Machine-learning estimates, not calculations

- HfO2 in Pca21, #29, hafnium-vacancy-assisted migration of hafnium-site iron, polar orthorhombic, -4 charge state: surrogate HSE06 migration barrier 2.53 eV
- CaF2 in Fm-3m, #225, calcium-vacancy-assisted migration of calcium-site tin, fluorite-type, -2 charge state: ML-estimated HSE06 migration barrier 1.81 eV
- GaSb, gallium-vacancy-assisted migration of gallium-site zirconium, +1 charge state: ML-r2SCAN migration barrier 1.99 eV
- SnO2 in P42/mnm, C migration by the vacancy mechanism, rutile, on Sn's site, paired with a vacancy of Sn, charge -4: ML-HSE06 migration barrier 2.76 eV